{"compound": "PbBiVO5", "space_group": "P-1", "method": "ML-r2SCAN+U, with HSE06's ε∞", "static dielectric constant": 25.2}
{"compound": "Cs2Te", "space_group": "P42/mnm, #136", "method": "ML-r2SCAN meta-GGA", "static dielectric constant": 7.2}
{"compound": "Tm(OH)2Cl", "space_group": "P21/m, #11", "method": "ML-r2SCAN meta-GGA", "static dielectric constant": 9.7}
{"compound": "Ba2UNb2PdO12", "space_group": "Cmc21, #36", "method": "ML-r2SCAN+U, with HSE06's ε∞", "static dielectric constant": 30.6}
{"compound": "Ta2Nb4Co3O18", "space_group": "P42/mnm", "method": "ML-r2SCAN+U, with HSE06's ε∞", "static dielectric constant": 52.2}
{"compound": "Sr3MoO6", "space_group": "C2/m, #12", "method": "ML-r2SCAN meta-GGA", "static dielectric constant": 27.2}
{"compound": "MgSiO2(TeO3)", "space_group": "P-1, #2", "method": "ML-HSE06 hybrid DFT", "static dielectric constant": 9.7}
{"compound": "RaPtIrO6", "space_group": "P-31m, #162", "method": "ML-r2SCAN and HSE06", "static dielectric constant": 13.3}
{"compound": "TlNpO4", "space_group": "R-3m, #166", "method": "ML-r2SCAN and HSE06", "static dielectric constant": 20.3}
{"compound": "Rb2SeCl6", "space_group": "Fm-3m, #225", "method": "ML-r2SCAN and r2SCAN+rVV10", "static dielectric constant": 7.0}
{"compound": "TmRuO4", "space_group": "Pc", "method": "ML-r2SCAN and PBEsol+U", "static dielectric constant": 31.2}
{"compound": "Ba2NiSeO6", "space_group": "R-3m, #166", "method": "ML-PBEsol+U", "static dielectric constant": 17.6}